# Estimates from a network trained on simulations

When crystalline Ag3Re on amorphous HfO2 is calculated with ML-DFT-r2SCAN (remark: a learned potential made the glass), the W_sep (unrelaxed) is 0.85 J/m2.
When the interface between Cd3Nb and a-HfO2 is calculated with ML-DFT-r2SCAN (remark: a learned potential made the glass), the W_sep (unrelaxed) is 0.80 J/m2.
We ran ML-DFT-r2SCAN on the interface between crystalline PtVN2 and a-Al2O3 (remark: a learned potential made the glass) and found that its W_sep (unrelaxed) is 1.50 J/m2.
When the interface between Sc and a-Al2O3 is calculated with ML-DFT-r2SCAN (remark: a learned potential made the glass), the W_sep (unrelaxed) is 4.60 J/m2.
We ran ML-DFT-r2SCAN on the interface between Pt3Bi and a-HfSiO4, with 2 O/nm² at the interface (remark: a learned potential made the glass) and found that its W_sep (unrelaxed) is 0.91 J/m2.
We ran ML-DFT-r2SCAN on the interface between NiSi and a-Al2O3, with 4.5 O/nm² at the interface (remark: a learned potential made the glass) and found that its W_sep (unrelaxed) is 2.71 J/m2.
We ran ML-DFT-r2SCAN on the interface between OsZr and a-ZrO2, with 7 O/nm² at the interface (remark: a learned potential made the glass) and found that its W_sep (unrelaxed) is 3.41 J/m2.
We ran ML-DFT-r2SCAN on CoIn on amorphous HfO2 (remark: a learned potential made the glass) and found that its W_sep (unrelaxed) is 0.45 J/m2.
When the interface between largely disordered Zn3Ta and a-Al2O3, with 2 O/nm² at the interface is calculated with ML-DFT-r2SCAN (remark: a learned potential made the glass), the W_sep (unrelaxed) is 2.41 J/m2.
We ran ML-DFT-r2SCAN on the interface between TaW and a-Al2O3, with 4.5 O/nm² at the interface (remark: a learned potential made the glass) and found that its W_sep (unrelaxed) is 2.31 J/m2.
We ran ML-DFT-r2SCAN on CdZr on amorphous Al2O3 (remark: a learned potential made the glass) and found that its W_sep (unrelaxed) is 1.13 J/m2.
When the interface between Ti3Zn and a-HfSiO4 is calculated with ML-DFT-r2SCAN (remark: a learned potential made the glass), the W_sep (unrelaxed) is 2.36 J/m2.
When crystalline RuTi on amorphous Al2O3 is calculated with ML-DFT-r2SCAN (remark: a learned potential made the glass), the W_sep (unrelaxed) is 3.46 J/m2.
We ran ML-DFT-r2SCAN on crystalline TiAlN2 on amorphous HfSiO4 with 4.5 O/nm² between them (remark: a learned potential made the glass) and found that its W_sep (unrelaxed) is 3.68 J/m2.
We ran ML-DFT-r2SCAN on the interface between crystalline Ru3Pt and a-Al2O3, with 2 O/nm² at the interface (remark: a learned potential made the glass) and found that its W_sep (unrelaxed) is 1.37 J/m2.
We ran ML-DFT-r2SCAN on the interface between largely disordered BeRh and a-Al2O3, with 7 O/nm² at the interface (remark: a learned potential made the glass) and found that its W_sep (unrelaxed) is 3.29 J/m2.
When the interface between crystalline TiZr and a-Al2O3 is calculated with ML-DFT-r2SCAN (remark: a learned potential made the glass), the W_sep (unrelaxed) is 4.23 J/m2.
We ran ML-DFT-r2SCAN on the interface between Au3Zr and a-SiO2 (remark: a learned potential made the glass) and found that its W_sep (unrelaxed) is 0.48 J/m2.
We ran ML-DFT-r2SCAN on the interface between crystalline W3InN4 and a-HfO2 (remark: a learned potential made the glass) and found that its W_sep (unrelaxed) is 1.21 J/m2.
When the interface between Cu3Ta and a-ZrO2 is calculated with ML-DFT-r2SCAN (remark: a learned potential made the glass), the W_sep (unrelaxed) is 1.55 J/m2.
We ran ML-DFT-r2SCAN on the interface between crystalline NiW and a-HfSiO4, with 4.5 O/nm² at the interface (remark: a learned potential made the glass) and found that its W_sep (unrelaxed) is 1.52 J/m2.
We ran ML-DFT-r2SCAN on the interface between Mo3Ru and a-ZrO2 (remark: a learned potential made the glass) and found that its W_sep (unrelaxed) is 2.91 J/m2.
When the interface between crystalline CuTa and a-HfO2, with 4.5 O/nm² at the interface is calculated with ML-DFT-r2SCAN (remark: a learned potential made the glass), the W_sep (unrelaxed) is 3.49 J/m2.
When the interface between GaPt and a-SiO2 is calculated with ML-DFT-r2SCAN (remark: a learned potential made the glass), the W_sep (unrelaxed) is 0.18 J/m2.
When NiOs on amorphous Al2O3 is calculated with ML-DFT-r2SCAN (remark: a learned potential made the glass), the W_sep (unrelaxed) is 1.59 J/m2.
We ran ML-DFT-r2SCAN on the interface between Re3Cu and a-Al2O3 (remark: a learned potential made the glass) and found that its W_sep (unrelaxed) is 1.62 J/m2.
When Rh on amorphous Al2O3 with 2 O/nm² between them is calculated with ML-DFT-r2SCAN (remark: a learned potential made the glass), the W_sep (unrelaxed) is 1.58 J/m2.
When crystalline IrTa on amorphous SiO2 is calculated with ML-DFT-r2SCAN (remark: a learned potential made the glass), the W_sep (unrelaxed) is 2.29 J/m2.
When the interface between AlPt and a-Al2O3 is calculated with ML-DFT-r2SCAN (remark: a learned potential made the glass), the W_sep (unrelaxed) is 1.76 J/m2.
When the interface between Zr3V and a-Al2O3 is calculated with ML-DFT-r2SCAN (remark: a learned potential made the glass), the W_sep (unrelaxed) is 3.83 J/m2.
When the interface between Pt3Cu and a-SiO2 is calculated with ML-DFT-r2SCAN (remark: a learned potential made the glass), the W_sep (unrelaxed) is 0.54 J/m2.
When the interface between crystalline AlNbN2 and a-ZrO2, with 4.5 O/nm² at the interface is calculated with ML-DFT-r2SCAN (remark: a learned potential made the glass), the W_sep (unrelaxed) is 5.33 J/m2.